Machine-learning estimates, not calculations

When P63/mmc Hf(10-10) on Pnma YAlO3(100) is calculated with ML-estimated r2SCAN+rVV10 (remark: this method failed a lab check: work of separation), the work of separation is 2.5 J/m². When Mo(110) on an Al2SiO5(101) (andalusite type) substrate is calculated with ML-estimated r2SCAN+rVV10 (remark: this method failed a lab check: a work of adhesion's change between two substrates), the work of separation is 1.4 J/m². We ran ML-estimated r2SCAN+rVV10 on R32 Ni3S2(10-11) on F-43m HfPdSn(100) (remark: this method failed a lab check: work of separation) and found that its work of separation is 2 J/m². We ran ML-estimated r2SCAN+rVV10 on P-4m2 AlInAs2(001) [zincblende (100)] on C2/m AlNbO4(001) and found that its work of separation is 0.5 J/m². We ran ML-estimated r2SCAN+rVV10 on Pm-3m YbHg(111) on F-43m ScAuSn(110) (remark: this method failed a lab check: work of separation) and found that its work of separation is 2 J/m². We ran ML-estimated r2SCAN+rVV10 on Os(0001) on Si3N4(0001) (β-silicon nitride structure) (remark: this method failed its lab check) and found that its work of separation is 2.9 J/m². When trigonal Co2AlSi2(01-11) on a fluorite-type NiSi2(111) substrate is calculated with ML-estimated r2SCAN+rVV10, the work of separation is 2.3 J/m². When P63/mmc V2GaC(0001) on Imma MgB7(001) is calculated with ML-estimated r2SCAN+rVV10 (remark: this method failed a lab check: work of separation), the work of separation is 3.9 J/m². We ran ML-estimated r2SCAN+rVV10 on C2/m Pt3Si(11-1) on R-3 ZnSnF6(01-12) (remark: this method failed a lab check: work of separation) and found that its work of separation is 0.5 J/m². When hexagonal ZnS(0001)A [4H polytype] on a rhombohedral BiI3(0001) substrate is calculated with ML-estimated r2SCAN+rVV10, the work of separation is 0.6 J/m². When tetragonal Y2BiO2(001) on a rhombohedral Ba3Nb2O8(01-12) substrate is calculated with ML-estimated r2SCAN+rVV10 (remark: this method failed a lab check: work of separation), the work of separation is 1.1 J/m². When rhombohedral Bi(0001) on an orthorhombic YGe3(001) substrate is calculated with ML-estimated r2SCAN+rVV10, the work of separation is 0.7 J/m².